Pm-3m Mg3NF3(100) on C2/c Ta2O5(100) was studied in ML-r2SCAN+rVV10 with HSE06 band edges, where its VBO (Mg3NF3 relative to Ta2O5) equals 1.20 eV.

Within ML-DFT (r2SCAN), LiVSiO4 (Cmcm) is found to have a ΔE_f of -2.76 eV atom⁻¹.

amorphous Bi49Sn40Zr7Hf4 oxide was studied in ML-r2SCAN+rVV10 (remark: a learned potential made the glass), where its ΔE_form equals -1.86 eV atom⁻¹.

Within ML-DFT (r2SCAN), TmNb3B8 (P6/mmm) is found to have a ΔE_f of -0.82 eV atom⁻¹.

single-layer tungsten disulfide with an a-Zr0.8Y0.2O1.9 overlayer was studied in ML-r2SCAN with hybrid band edges (remark: a learned potential made the glass; this method failed a lab check), where its conduction band discontinuity (barrier for electrons) equals 1.82 eV.

Within ML-DD-RSH-CAM, Ta on In's site in InTaO4 (P2/c) (remark: further charges may be stable) is found to have a (+/0) charge transition level above the VBM of 5.74 eV.

amorphous Zr48Ta28Ge24 oxide was studied in ML-DFT (r2SCAN) (remark: a learned potential made the glass), where its static dielectric constant equals 17.0.

Within ML-DFT (r2SCAN), the (001) surface of SrPdPb (Pnma) is found to have a work function Φ of 2.92 eV.

Within ML-HSE06 with spin–orbit coupling, the In0.3125Ga0.6875P/In0.5Al0.5As0.0625P0.9375 interface on GaAs(110) (remark: this method failed a lab check) is found to have a CBO (In0.5Al0.5As0.0625P0.9375 relative to In0.3125Ga0.6875P) of -0.07 eV.

Within ML-r2SCAN+rVV10, a-Sn18.6In10.2Ge6.3O65 (remark: a learned potential made the glass) is found to have a Young's modulus of 112 GPa.

Within ML-r2SCAN+rVV10 with HSE06 band edges, the NaMgAs(001) [P4/nmm]/titanium dioxide (101) [I4_1/amd] interface is found to have a VBO (NaMgAs relative to TiO2) of 3.34 eV.

Y2Rh9In (P4/mmm) was studied in ML-DFT (r2SCAN), where its ħω_p equals 4.05 eV.

Ca2BiLuN6 (P-1) was studied in ML-hybrid DFT (HSE06), where its shear elastic modulus equals 40.9 GPa.

ThBPO3N2 (P2_1/c) was studied in ML-DFT (r2SCAN) (remark: without LO-TO splitting), where its top zone-centre optical mode equals 1371 1/cm.

Within ML-TASK, Zr2ScCoPb2O10 (P-1) is found to have an estimated band gap E_g of 0.70 eV.

Ca7H12Br2 (P-6) was studied in ML-DFT (r2SCAN), where its estimated band gap E_g equals 4.20 eV.

Within ML-r2SCAN with HSE06 band edges, TiRe on CdSe(0001) (remark: this method failed a lab check) is found to have a Φ_Bn of -0.50 eV.

Ca2SmTaO6 (P2_1) was studied in ML-r2SCAN and HSE06, where its high-frequency relative permittivity equals 3.82.

Ta8Mo (I4/mmm) was studied in ML-DFT-PBEsol, where its ΔE_f equals -0.02 eV atom⁻¹.

Within ML-r2SCAN+rVV10 with HSE06 band edges, a bismuth(0001)/Sr-terminated strontium hafnate (010) (orthorhombic perovskite structure) stack is found to have a Φ_Bn of 3.57 eV.

H2C10S2O3F12 (P1) was studied in ML-r2SCAN+rVV10, where its CBM effective mass equals 6.2 m_0.

Within ML-DD-RSH-CAM, Fe substituting for Zn (Fe_{Zn}) in CaZnSi2O6 (C2/c) (remark: further charges may be stable) is found to have a (0/−) charge transition level above the VBM of 7.62 eV.

Within ML-DFT (r2SCAN), LaAgTa2O7 (P4_122) is found to have a CBM effective mass of 0.71 m_0.

Sr2Sb2O7 (C2/m) was studied in ML-hybrid DFT (HSE06), where its high-frequency relative permittivity equals 2.94.